Estimates for ideal, clean interfaces

Calculations on NdCd(100) on top of SrHfO3(010) with ML-predicted r2SCAN+rVV10 (remark: this method failed a lab check: work of separation) yield a work of separation per unit area of 1.66 J m⁻².
With ML-predicted r2SCAN+rVV10, we obtain for TbAs(100) on top of InGaO3(0001) (remark: this method failed a lab check: work of separation) a work of separation per unit area of 1.21 J m⁻².
With ML-predicted r2SCAN+rVV10, we obtain for Ca2Ge(100) on top of AlTaO4(010) a work of separation per unit area of 1.43 J m⁻².
Calculations on PaAs(100) on top of LuMg(100) with ML-predicted r2SCAN+rVV10 yield a work of separation per unit area of 2.2 J m⁻².
Calculations on Ibam Ti6Ge5(010) on Fm-3m BaF2(110) with ML-predicted r2SCAN+rVV10 (remark: this method failed a lab check: work of separation) yield a work of separation per unit area of 1.21 J m⁻².
Calculations on R-3m RbLaO2(0001) on Fdd2 Ba3P4(100) with ML-predicted r2SCAN+rVV10 yield a work of separation per unit area of 0.2 J m⁻².
Calculations on FeAl6(001) on top of Y4C5(010) with ML-predicted r2SCAN+rVV10 yield a work of separation per unit area of 2.74 J m⁻².
Calculations on SmRh(110) on top of SiC2N4(110) with ML-predicted r2SCAN+rVV10 (remark: this method failed a lab check: work of separation) yield a work of separation per unit area of 1.15 J m⁻².
Calculations on Mo3Al2C(100) on top of Ag2SiS3(001) with ML-predicted r2SCAN+rVV10 (remark: this method failed a lab check: work of separation) yield a work of separation per unit area of 1.92 J m⁻².
Calculations on WC(10-10) on top of Zn2SnO4(010) [spinel (110)] with ML-predicted r2SCAN+rVV10 (remark: this method failed a lab check: work of separation) yield a work of separation per unit area of 2.29 J m⁻².
With ML-predicted r2SCAN+rVV10, we obtain for Sn(100) on top of Co3O4(110) (remark: this method failed a lab check: work of separation) a work of separation per unit area of 1.78 J m⁻².
With ML-predicted r2SCAN+rVV10, we obtain for Cd(0001) on Sn-ended CaSnO3(010) (orthorhombic perovskite structure) (remark: this method failed a lab check: a work of adhesion's change between two substrates) an interface separation energy of 1 J m⁻².
Calculations on monoclinic MoO2(10-1) on top of MoN(11-20) with ML-predicted r2SCAN+rVV10 yield a work of separation per unit area of 2.84 J m⁻².
With ML-predicted r2SCAN+rVV10, we obtain for HfGe2(010) on top of Rb2S3(010) (remark: this method failed a lab check: work of separation) a work of separation per unit area of 1.87 J m⁻².
With ML-predicted r2SCAN+rVV10, we obtain for Cu15Si4(100) on top of MgAg(100) a work of separation per unit area of 2.44 J m⁻².
With ML-predicted r2SCAN+rVV10, we obtain for TiRe(100) on top of Pt2Ge(10-10) a work of separation per unit area of 4.81 J m⁻².